| Crystal | Functional | Interface energy [J/m²] |
|---|---|---|
| Sr5Si3 on BeTe(110) | ML-r2SCAN | -1.10 |
| Ge(100)/MoIr3 interface | ML-r2SCAN | 1.01 |
| AlGaSb2(001)/NiZn interface | ML-r2SCAN | 0.73 |
| GaN(000-1)/Ta3B4 interface | ML-r2SCAN | 1.35 |
| H-terminated diamond(111)/Au5Sn interface | ML-r2SCAN | -0.70 |
| AlN(000-1)/Li interface | ML-r2SCAN | 1.16 |
| O-terminated diamond(100)/La2Ni3 interface | ML-r2SCAN | -5.25 |
| InGaAs2(001)/La2Ni3 interface | ML-r2SCAN | -2.02 |
| SiGe(110)/ZrZn interface | ML-r2SCAN | -0.06 |
| 6H-SiC(000-1)/VIr3 interface | ML-r2SCAN | 1.21 |
| SiGe(100)/Mo3Si interface | ML-r2SCAN | 1.48 |
| O-terminated diamond(111)/W2B interface | ML-r2SCAN | -3.09 |
| ZnS(001)/YCu2 interface | ML-r2SCAN | -1.42 |
| Ge(110)/Ni3Sn4 interface | ML-r2SCAN | 0.76 |
| InP(110)/MgCu2 interface | ML-r2SCAN | 0.42 |
| LaOs2 on ZnTe(001) | ML-r2SCAN | -0.90 |